Estimates, from a fitted model

# ML-estimated band gap [eV]; ML-estimated compression modulus [GPa]; ML-estimated Debye temperature [kelvin]; ML-estimated formation enthalpy [eV atom⁻¹]
MgAgP2Se6 2.1 33 192 -0.44
LiNbCuO4 2.5 110 485 -2.23
Ca3Nd4Sm2O12 5.0 120 401 -3.60
Yb2SW4O14 3.0 80 319 -2.57
CsYZnS3 3.3 31 232 -1.80
Li2EuGeO4 2.8 80 436 -2.56
TlCr0.05In0.95O2 2.5 79 232 -1.40
InAu2S4Br (C2/m) 1.6 29 160 -0.29
VC2N3 1.9 100 590 -0.12
Pb0.08Sn0.92Cl2 3.7 27 163 -1.11
Zn3Si2Bi3I3O10 3.1 49 245 -1.77
Fe1.95Gd0.05O3 2.1 200 571 -1.76
Al2Ag2Bi2S2.3Se0.7Cl8 2.1 24 173 -1.07
CsGdZnTe0.15S2.85 3.4 33 213 -1.75
Na2HgGeTe4 0.9 22 135 -0.50
InSb0.99N0.01 0.13 47 203 -0.14
TiV2O7 2.3 58 435 -2.61
Ba3NiF8 (Fm-3m) 5.3 62 311 -3.66
Cu2ZnSnS3.2Se0.8 1.4 69 291 -0.56
MgSnAs2 (I-42d) 1.1 55 265 -0.37
Dy4TiTe1.2Se2.8O4 (C2/m) 0.28 73 257 -2.85
Cs2MgGe3Te8 1.0 15 133 -0.54
YI2 1.4 22 147 -1.46
KGaTe2 1.6 20 164 -0.82
Cs2Li4Ca2O5 (P4_2/mnm) 4.9 53 354 -2.24
Hf1.8Zr1.2N4 1.5 220 512 -1.79
Sr0.4Ba0.6CoS2O6 3.7 49 352 -1.93
BaGeSe3 2.0 28 183 -1.22
CsGdZnSe1.8O1.2 3.3 37 203 -2.07
ZrO(SeO4) 4.7 65 391 -2.05
SrMn3Pb2O8 1.5 120 378 -1.98
CaIn3Sn6S6Br11 2.2 23 166 -0.92